compound & symmetry & method & ω$_{p}$,min [eV] \\
\hline
trigonal Mg$_{6}$Dy$_{2}$Pt & P-3m1, no. 164 & ML-r2SCAN & 3.55 \\
Ca2Ru4SnSi3 & P-4m2 & ML-r2SCAN & 1.90 \\
orthorhombic CaSc$_{3}$Ga$_{2}$ & Pmmn, no. 59 & ML-r2SCAN & 1.15 \\
Co$_{2}$BiYSe$_{5}$ & P4/nmm, no. 129 & ML-r²SCAN+rVV10 & 0.47 \\
W2Ru5Pt & Amm2 & ML-r2SCAN & 4.17 \\
tetragonal Zr$_{2}$Co$_{2}$In & P4/m, no. 83 & ML-r2SCAN & 2.32 \\
orthorhombic CaCuAl$_{4}$ & Pmma, no. 51 & ML-r2SCAN & 3.84 \\
tetragonal Rh$_{5}$Ni & P4/mmm, no. 123 & ML-r2SCAN & 6.62 \\
hexagonal BaMgAg & P-62m, no. 189 & ML-r2SCAN & 2.76 \\
tetragonal In$_{7}$Ag$_{8}$Se$_{9}$ & P4/nmm, no. 129 & ML-r2SCAN & 0.97 \\
monoclinic ZrTiN & C2/m, no. 12 & ML-r2SCAN & 2.57 \\
orthorhombic HfZrSc$_{2}$Pd$_{12}$ & Imm2, no. 44 & ML-r2SCAN & 3.32 \\
Zr4GeBi7 & Pm & ML-r2SCAN & 1.51 \\
NiPt3Te8 & C2/m & ML-r²SCAN+rVV10 & 3.46 \\
tetragonal La$_{2}$NiPd$_{3}$Ga$_{4}$ & P-4m2, no. 115 & ML-r2SCAN & 2.89 \\
Y2Al3ZnGa4 & P-4m2 & ML-r2SCAN & 3.54 \\